Estimated by a model fitted to DFT

Crystal  Space group  Case  Method  Result
α-quartz SiO2  P3_221  complex formed by interstitial sodium and an yttrium atom occupying a silicon lattice site  ML-estimated HSE06  pair binding energy (> 0 is attractive) for neutral pair from neutral constituents 6.87 eV
zinc-blende GaAs  -  complex formed by a germanium atom occupying a gallium lattice site and a cadmium atom occupying a gallium lattice site  ML-estimated HSE06  pair binding energy (> 0 is attractive) for (Cd_Ga-Ge_Ga)^{×} from Cd_Ga′ + Ge_Ga^{•} 0.3 eV